crystal  space group  system  functional  remark  IP [eV]
Rb3AgSe2  #167  (11-23) face  ML-r2SCAN+rVV10  -  3.21
NaBaGaS3  Pnma  (001) surface  ML-r2SCAN+rVV10  -  4.44
Rb2Sr4Te5  #164  (0001) face  ML-r2SCAN+rVV10  -  1.74
LiTaO3  #62  (101) face  ML-r²SCAN  -  6.88
MgZnIn2AlAs3S2  #160  (11-20) face  ML-r²SCAN  -  5.31
ZnFe3Ga8O16  #115  (110) face  ML-r2SCAN+U  -  4.61
MgAl3SiP5  #20  (510) face  ML-r2SCAN+rVV10  -  5.75
K2GeH6  Fm-3m  (110) surface  ML-r2SCAN+rVV10  -  4.78
Cs3HIBr  #11  (10-1) face  ML-r2SCAN+rVV10  -  4.09
MoO3  #5  (100) face  ML-r²SCAN  -  8.39
Mg4GeN4  #25  (011) face  ML-r²SCAN  -  3.96
MgF2  Fm-3m  (111) surface  ML-r2SCAN+U  -  9.39
CsNaPbS2  #12  (20-1) face  ML-r2SCAN+rVV10  -  3.43
Li8CaMg7P8  #216  (210) face  ML-r²SCAN  -  4.03
SrMgZn2O4  #11  (101) face  ML-r²SCAN  -  4.82
Mn10W3Se2O20  #14  (102) face  ML-r²SCAN  -  4.78
KNaAl3B3O10  Pna21  (010) surface  ML-r²SCAN  -  5.79
AgInTeS  #9  (010) face  ML-r2SCAN+rVV10  -  5.67
Ba3ScSbTeS3  #147  (10-10) face  ML-r²SCAN  -  3.05
BSbO3  #162  (0001) face  ML-r2SCAN+U  -  5.58
Sr2CaGa3B3O12  #147  (01-11) face  ML-r²SCAN  -  5.97
MnCo2O4  #227  (100) face  ML-r2SCAN+U+rVV10  -  4.73
Cs5Au4Cl  #71  (112) face  ML-r²SCAN  -  4.01
LaPtAlO5  #55  (010) face  ML-r²SCAN  -  5.15
NiGeO3  #15  (11-1) face  ML-r²SCAN  -  6.44
Ca3Hf2O7  #36  (100) face  ML-r²SCAN  -  4.82
RaSi2S5  Fd-3m  (100) surface  ML-r²SCAN  -  5.88
Mg2SnS4  I-42m  (001) surface  ML-r2SCAN+rVV10  -  6.76
K2HfSn2O7  #15  (001) face  ML-r²SCAN  -  5.11
SmYSeS2  Pna21  (110) surface  ML-r²SCAN  4f levels left out  5.92
SrLaAgS3  #12  (20-1) face  ML-r²SCAN  -  5.15
Mg2Zn2Te3Se  Cm  (010) surface  ML-r2SCAN+rVV10  -  5.86